Estimates from a network trained on simulations for materials that may not exist (not first-principles results).

Compound	Symmetry	Case	Theory	Remark	Result
rhombohedral Sc12Ti2Cu3Pt9Rh4	R-3m	-	ML-r2SCAN, quasi-harmonic to first order	-	mean linear thermal expansion coefficient at room temperature from r2SCAN 10.7 ppm/K
Pt3Zn	Pm-3m	Zn and Pt on each other's sites, charge: 0	ML-r2SCAN	-	close anti-site pair energy 0.75 eV
Sc(0001)/monolayer SnS2 contact	-	-	ML-r2SCAN+rVV10	-	work of adhesion W_adh for rigid separation 8.99 J m-2
Ni3Se2(10-11)/VFeSb(110) interface	-	-	ML-r2SCAN+rVV10 with HSE06 band edges	this method failed a lab check	E_c − E_F at the interface 0.67 eV
MgSc2S4(110) grown on Ca3AsN(001), fit 2	-	-	ML-r2SCAN+rVV10	this method failed a lab check	work of separation 1.28 J m-2
monoclinic CuNbO3	C2/m	Ti(O) defect, defect formation energy minimized over growth conditions	ML-r2SCAN with HSE06 band edges	further charges may be stable	formation energy ΔE_f with the Fermi level at the center of the bandgap 6.16 eV
InGaAs2(001)–Os interface	-	-	ML-r2SCAN	-	interface energy E_int 1.84 J m-2
non-crystalline Ta51Ni45Al4 (at.%)	-	-	ML-r2SCAN	a learned potential made the glass	formation energy per atom -0.10 eV per atom
Pt(001)/rhombohedral perovskite-type LaAlO3(11−20)	-	-	ML-r2SCAN+rVV10 with HSE06 band edges	-	E_c − E_F at the interface 2.33 eV
monoclinic K3Y2BiS6	C2/m	-	ML-r2SCAN	-	formation enthalpy -1.78 eV per atom
B3AlO6	R-3	-	ML-r2SCAN	-	high-frequency relative permittivity 2.72
Ge0.21875Si0.78125/In0.25Al0.75As0.25P0.75 heterojunction on Si0.96875Ge0.03125(001)	-	-	ML-HSE06+SOC	this method failed a lab check	VBO (Si0.78125Ge0.21875 − In0.25Al0.75As0.25P0.75) 0.45 eV
BaCu2GeTeS3	Cm	-	ML-r2SCAN+rVV10	-	CBM effective mass 0.41 m_e
amorphous P38Ta62 at 2.179 g/cm³	-	-	ML-r2SCAN+rVV10	a learned potential made the glass	formation energy per atom -0.45 eV per atom
trigonal KNaCu6S4	P-3m1	(10-12) slab	ML-r2SCAN+rVV10	-	valence band maximum below the vacuum level 4.29 eV
tetragonal Ba4As2O	I4/mmm	-	ML-PBEsol	-	high-frequency relative permittivity 8.5
non-crystalline Al68La7B25 (at.%)	-	-	ML-r2SCAN	a learned potential made the glass	material density 3.67 g/cc
orthorhombic CsNiPdF5	Imma	-	ML-r2SCAN+U and HSE06	-	total (electronic + ionic) dielectric constant 6.29
(La2O3)0.319(SiO2)0.582(Al2O3)0.099 glass	-	-	an ML model of a learned potential	-	mass density ρ_m 4.42 g/cc
As30Te24Se46 glass (at.%)	-	-	ML-r2SCAN+rVV10	a learned potential made the glass	material density 4.80 g/cc
NaCl(100) grown on Sm2O2Se(01-11), fit 2	-	-	ML-r2SCAN+rVV10	this method failed a lab check	work of separation 0.45 J m-2
LaCo2Al	Pmma	(100) surface	ML-RPBE	-	DFT-RPBE adsorption energy E_ads of N -1.20 eV
orthorhombic Ag2AuTaS4	Pmc21	(120) slab, from the bulk band edges	ML-HSE06	-	valence band maximum below the vacuum level 6.20 eV
monoclinic Ca3As2F	C2/c	(101) slab, from the bulk band edges	ML-HSE06	-	valence band maximum below the vacuum level 3.78 eV